Estimates, from a fitted model

Columns: ML-estimated thermal conductivity κ [W/(m K)]; ML-estimated rigidity modulus [gigapascals]; ML-estimated volume per atom [Å³/atom]
Zn3I3N 1.32 15 27
S4O11 2.62 7.4 14.5
BiLiCa 2.63 27 26
Cu0.75Ag0.18Li0.02InTe2 1.76 18 30
Tm5Fe2Sn4 1.42 43 23
NbTeBr3 0.85 10 30
Zn0.798Cd0.042Be0.04Mg0.12Se 3.16 26 23
BiKTe2 0.78 16 36
CrIO 5.8 23 20
Ho1.99Ni0.01O3 8.5 67 14.8
Be2CaSb2 7.3 32 22
BiNa9O6 1.99 27 14.8
CdSiN2 14.3 90 11.8
Cu2Na3SbO6 3.39 49 11.3
Ag12Sb4Se13 0.248 6.6 24
LiIn0.4Ga0.6S2 4.53 20 21
FeAgSeO (No. 129) 2.73 18 18.4
Ti3Si2Te6 1.35 24 25
Ga0.93B0.07N 25.8 120 11.1
Lu2SeO6 3.99 62 12.2
LiTl2I3 0.279 7.1 36
Zn0.7Cd0.3Se 3.53 23 24
Mn2O5Se 2.27 32 13.0
Sr2SbN3 4.14 46 17.0